Surrogate-model predictions

formula; symmetry; case; method; remark; result
α-quartz SiO2; -; Fe atom occupying a Si site next to a Zr_Si substitution; surrogate HSE06; -; binding energy (positive if they attract) (Fe_Si(0) + Zr_Si(0) → Fe_Si–Zr_Si(0)) 0.3 eV
silicon; -; F interstitial as a nearest neighbour of the Co-on-Si substitution; surrogate HSE06; -; binding energy for Co_Si(-1) + F_i(+1) → Co_Si–F_i(0) 1.15 eV
polar orthorhombic HfO2; Pca21; In on Hf's site next to S on O's site; surrogate HSE06; shallow levels aren't counted; ε(-1/-2) referenced to the valence band edge 5.89 eV
tetragonal ZrO2; -; mobile interstitial Pd carrying total charge +2; ML-r2SCAN; -; activation energy for migration 2.19 eV
bixbyite In2O3; -; complex of Ta substituting for In and interstitial Mn at nearest-neighbour separation; ML-HSE06; -; pair binding energy at total charge +2 0.11 eV
hexagonal GaN; -; Mn interstitial immediately neighbouring S substituting for N; surrogate HSE06; shallow levels aren't counted; +4/+3 level relative to the VBM 0.17 eV
zircon-type ZrSiO4; -; Ag_Zr substitution paired with tellurium on the oxygen site; surrogate HSE06; shallow levels aren't counted; transition level above valence band (-1/-2) 2.72 eV
θ-Al2O3; -; interstitial Li atom and one S atom in place of a host O atom side by side; estimated HSE06; -; equilibrium binding energy at the valence band's top -1.05 eV
GaSb; F-43m; Y(Ga) diffusing via V(Ga), q = +3, zinc-blende; ML-predicted r2SCAN; -; energy barrier for diffusion (excluding formation) 1.89 eV
wurtzite AlN; -; substitutional tin on the aluminum sublattice paired with zinc substituting for aluminum; ML-HSE06; -; binding energy of the complex formed via Sn_Al(+1) + Zn_Al(0) → Sn_Al–Zn_Al(+1) 0.1 eV
rock-salt MgO; -; Sn on the Mg sublattice directly beside one Al atom in place of a host Mg atom; surrogate HSE06; -; energy gain upon Al_Mg(+1) + Sn_Mg(-1) → Al_Mg–Sn_Mg(0) 0.59 eV
InGaZnO4; P2/m; B on the In sublattice and the Li_In substitutional defect on neighbouring sites, an ordered alloy; surrogate HSE06; -; pair binding energy for a Fermi level at mid-gap 0.19 eV